compound  symmetry  case  functional  remark  result
barium cobalt zirconium sulfide (Ba2CoZrS5)  Cmc21  -  ML-r2SCAN+rVV10  without LO-TO splitting  top zone-centre optical mode 366 cm^-1
Ba5OSe4  I4  -  ML-r2SCAN+rVV10  -  hole eff. mass 1.13 m_0
crystalline LuVC2 in contact with amorphous ZrO2, interfacial oxygen 2 nm⁻²  -  -  ML-r2SCAN  a learned potential made the glass  rigid work of separation 4.14 J/m²
K2As2P2PtSe8  P2/c  (011) surface  ML-r2SCAN+rVV10  -  surface formation energy 0.24 J/m²
MgSiP2  Pna21  La on Mg's site, in the growth that favours it most  ML-r2SCAN with HSE06 band edges  further charges may be stable  ΔH_f (E_F = E_VBM + E_g/2) 1.73 eV
zirconium tin oxide (ZrSnO4)  I-4m2  (112) surface  ML-r2SCAN  -  surface formation energy 1.33 J/m²
Ge11Al18As3  P1  pair of As_Al and Al_As antisite defects, charge: 0  ML-r2SCAN  -  ΔE for site exchange of a nearby atom pair 2.04 eV
Sc-Nb-Ru compound Sc2NbRu3  Cmmm  neutral Nb vacancy (V_Nb), Nb-rich  ML-r2SCAN  -  ΔE_f 4.31 eV
Zn0.625Mg0.375S0.625Se0.375/In0.3125Al0.375Ga0.3125As heterojunction (substrate: AlAs0.25Sb0.75(001))  -  -  ML-HSE06 + spin-orbit coupling  this method failed a lab check  hole barrier from the first layer into the second layer -1.16 eV
SrCu3Ti4O12  Im-3  -  ML-r2SCAN  -  isotropic average of the lattice thermal conductivity tensor at 300 K without isotopic disorder (phonon Boltzmann equation, r2SCAN meta-GGA) 6.1 W/(m K)
CaLaRhCu  Amm2  -  ML-r2SCAN  -  shear modulus μ 21.1 GPa
non-crystalline Sb55Si10Te35  -  -  ML-r2SCAN with HSE06's shift  a learned potential made the glass; this method failed a lab check  estimated Tauc gap 0.40 eV
Sc3Cu4Sn7  C2/m  -  ML-r2SCAN  -  formation energy from the elements -0.23 eV/atom
NdOCl  P4/nmm  C on O's site  ML-r2SCAN with HSE06 band edges  further charges may be stable; 4f levels left out  (+1/0) donor level above the valence band 3.26 eV
Na6SrSc2Ru6O19  P21/c  -  ML-r2SCAN  -  estimated band gap E_g 0.00 eV
hafnium zinc silicide (Hf2ZnSi)  Amm2  -  ML-r2SCAN  -  estimated band gap E_g 0.00 eV